Estimates for ideal, clean interfaces

1. orthorhombic Sr2Nb2O7(010)/fluorite ThO2(110) interface: estimated r²SCAN+rVV10 ideal work of separation (W_sep) 1.79 J m-2